- amorphous Ge11As11Te78: an ML model of a learned potential volumetric mass density 5.5 g/cc
- amorphous Si9Ge3S73Se15: an ML model of a learned potential volumetric mass density 2.2 g/cc
- glassy Se61Ge21S18: an ML model of a learned potential volumetric mass density 3.6 g/cc
- amorphous Sr45Si36La19 oxide: an ML model of a learned potential volumetric mass density 4.3 g/cc